Estimates from a network trained on simulations for materials that may not exist (not simulated directly)

compound	space group	system	method	result
cubic Al<sub>3</sub>RuBa(100) slab	Pm-3m	-	ML-RPBE	DFT-RPBE CO adsorption energy -1.60 eV
triclinic Sc<sub>3</sub>Mn<sub>2</sub>Si<sub>6</sub>Bi(101) slab	P1	-	an ML model of the study of adsorption in HSE06+D4 (starting from r2SCAN's structures)	HSE06-D4 adsorption energy of H<sub>2</sub>O -0.84 eV
monoclinic NiSiAs(100) slab	P2<sub>1</sub>/c	-	an ML model of the study of adsorption in HSE06+D4 (starting from r2SCAN's structures)	hydrogen adsorption energy E<sub>ads</sub> at the HSE06-D4 level -0.29 eV
Mg3In2S6	C2/m	(113) surface	an ML model of the study of adsorption in HSE06 (starting from r2SCAN's structures)	E<sub>ads</sub> of CO (HSE06) -0.42 eV
orthorhombic Cr<sub>2</sub>PdSr(010) slab	Cmcm	-	an ML model of the study of adsorption in HSE06 (starting from r2SCAN's structures)	E<sub>ads</sub>(Cl) from HSE06 -2.64 eV
monoclinic In<sub>5</sub>Sr<sub>4</sub>Ge<sub>2</sub>(110) slab	P2/m	-	ML-RPBE	RPBE-calculated hydrogen adsorption energy ΔE_H* -0.08 eV
tetragonal WVSr<sub>2</sub>O<sub>6</sub>(101) slab	P4/mmm	-	an ML model of the study of adsorption in HSE06+D4 (starting from r2SCAN's structures)	HSE06-D4 adsorption energy of CO -1.81 eV
rhombohedral TcLi<sub>6</sub>F<sub>12</sub>(11-26) slab	R-3	-	an ML model of the study of adsorption in HSE06+D4 (starting from r2SCAN's structures)	HSE06-D4 adsorption energy of CO -0.60 eV
CuAlP2S6	R3	(10-14) surface	an ML model of the study of adsorption in HSE06 (starting from r2SCAN's structures)	E<sub>ads</sub>(O) from HSE06 1.50 eV
Rb2Sn2Te3	P21/c	(101) surface	an ML model of the study of adsorption in HSE06+D4 (starting from r2SCAN+rVV10's structures)	sulfur adsorption energy E<sub>ads</sub> at the HSE06-D4 level -0.02 eV
hexagonal AlBaGe(21-30) slab	P-6m2	-	an ML model of the study of adsorption in HSE06+D4 (starting from r2SCAN's structures)	chlorine adsorption energy E<sub>ads</sub> at the HSE06-D4 level -2.50 eV
monoclinic In<sub>2</sub>MgAg<sub>2</sub>S<sub>5</sub>(010) slab	Cm	-	ML-RPBE	RPBE-calculated hydrogen adsorption energy ΔE_H* 0.64 eV